ML-r²SCAN gives YHf4Si2SnC3 (Pm-3, #200) an imaginary dielectric function ε_2 (interband only) at 0.5 eV of 41.